Machine-learning estimates, not calculations

At the surrogate HSE06 hybrid DFT level, vacancy-assisted diffusion of substitutional As on O sites in hafnium oxide (HfO$_{2}$) in Pca2$_{1}$ (polar orthorhombic, singly positive) shows a migration barrier of 2.16 eV.
At the estimated HSE06 hybrid DFT level, As migration by the interstitial mechanism in GeO2 in P3121 (α-quartz, charge +1) shows a migration barrier of 1.01 eV.